Compound & Method & Remark & Gravimetric density [g/cm³] \\
\hline
amorphous Zr70B18Hf12 & ML-r2SCAN & a learned potential made the glass & 7.25 \\
amorphous (Ga$_{2}$O$_{3}$)$_{0.46}$(SnO$_{2}$)$_{0.54}$ & ML-r2SCAN+rVV10 & a learned potential made the glass & 5.89 \\
amorphous In$_{14}$Si$_{41}$Te$_{45}$ (at.%) & ML-r2SCAN+rVV10 & a learned potential made the glass & 4.57 \\
amorphous Hf$_{0.79}$Al$_{0.21}$O$_{1.11}$N$_{0.52}$ & ML-r2SCAN+rVV10 & a learned potential made the glass & 8.87 \\
amorphous Se85Bi15 oxide & ML-r2SCAN+rVV10 & a learned potential made the glass & 4.85 \\
amorphous La$_{46}$As$_{38}$Se$_{16}$ (at.%) & ML-r2SCAN+rVV10 & a learned potential made the glass & 5.98 \\
amorphous Sn94Si6 oxide & ML-r2SCAN+rVV10 & a learned potential made the glass & 6.31 \\
glassy La$_{11.2}$Zr$_{8.4}$Ta$_{8.1}$Y$_{7.4}$O$_{64.9}$ & ML-r2SCAN+rVV10 & a learned potential made the glass & 6.42 \\
amorphous Si$_{0.93}$Al$_{0.07}$O$_{0.33}$N$_{1.09}$ & ML-r2SCAN+rVV10 & a learned potential made the glass & 2.95 \\
amorphous (HfO$_{2}$)$_{0.905}$(Al$_{2}$O$_{3}$)$_{0.053}$(SiO$_{2}$)$_{0.042}$ & ML-r2SCAN+rVV10 & a learned potential made the glass & 8.76 \\
amorphous Ge$_{13}$Si$_{18}$Se$_{69}$ (at.%) & ML-r2SCAN+rVV10 & a learned potential made the glass & 3.62 \\
amorphous Ir67Si33 oxynitride with 40% N & ML-r2SCAN+rVV10 & a learned potential made the glass & 7.81 \\
amorphous Y$_{0.89}$B$_{0.11}$O$_{0.23}$N$_{0.85}$ & ML-r2SCAN+rVV10 & a learned potential made the glass & 4.92 \\
amorphous (Nb$_{2}$O$_{5}$)$_{0.333}$(PbO)$_{0.467}$(ZnO)$_{0.2}$ & ML-r2SCAN+rVV10 & a learned potential made the glass & 6.08 \\
amorphous Bi45Zr25Te16La14 oxide & ML-r2SCAN+rVV10 & a learned potential made the glass & 6.82 \\
amorphous (GeO$_{2}$)$_{0.705}$(WO$_{3}$)$_{0.242}$(Al$_{2}$O$_{3}$)$_{0.053}$ & ML-r2SCAN+rVV10 & a learned potential made the glass & 4.12 \\
amorphous Ni$_{62}$Sc$_{3}$B$_{26}$P$_{9}$ (at.%) & ML-r2SCAN & a learned potential made the glass & 7.39 \\
amorphous (GeO$_{2}$)$_{0.497}$(HfO$_{2}$)$_{0.315}$(MgO)$_{0.173}$(In$_{2}$O$_{3}$)$_{0.015}$ & ML-r2SCAN+rVV10 & a learned potential made the glass & 5.92 \\
amorphous (ZnO)$_{0.722}$(Ga$_{2}$O$_{3}$)$_{0.183}$(WO$_{3}$)$_{0.095}$ & ML-r2SCAN+rVV10 & a learned potential made the glass & 5.66 \\
amorphous Ti$_{53}$B$_{10}$N$_{37}$ (at.%) & ML-r2SCAN & a learned potential made the glass & 4.63 \\
amorphous In67Ta33 oxide & ML-r2SCAN+rVV10 & a learned potential made the glass & 7.42 \\
amorphous Al49Cu35Hf12Si4 oxide & ML-r2SCAN+rVV10 & a learned potential made the glass & 4.94 \\
amorphous In$_{0.63}$Sc$_{0.24}$Si$_{0.09}$Y$_{0.04}$O$_{1.26}$N$_{0.19}$ & ML-r2SCAN+rVV10 & a learned potential made the glass & 5.80 \\
amorphous Si$_{0.78}$Ta$_{0.17}$Sr$_{0.05}$O$_{0.7}$N$_{0.89}$ & ML-r2SCAN+rVV10 & a learned potential made the glass & 4.16 \\
amorphous Co$_{56}$V$_{34}$W$_{10}$ (at.%) & ML-r2SCAN & a learned potential made the glass & 9.64 \\
amorphous (BaO)$_{0.78}$(ZnO)$_{0.19}$(ZrO$_{2}$)$_{0.03}$ & ML-r2SCAN+rVV10 & a learned potential made the glass & 5.55 \\
amorphous Zr45Ca28Si27 oxide & ML-r2SCAN+rVV10 & a learned potential made the glass & 3.96 \\
amorphous Ge$_{17}$Sb$_{13}$Te$_{70}$ (at.%) & ML-r2SCAN+rVV10 & a learned potential made the glass & 5.61 \\
amorphous Pt72Ti15Al13 oxide & ML-r2SCAN+rVV10 & a learned potential made the glass & 6.94 \\
amorphous Si69Al22B9 oxynitride with 23% N & ML-r2SCAN+rVV10 & a learned potential made the glass & 2.52 \\
amorphous Ge27Ga27Te46 & ML-r2SCAN+rVV10 & a learned potential made the glass & 5.37 \\
amorphous Ta$_{15}$Te$_{73}$S$_{12}$ (at.%) & ML-r2SCAN+rVV10 & a learned potential made the glass & 5.86 \\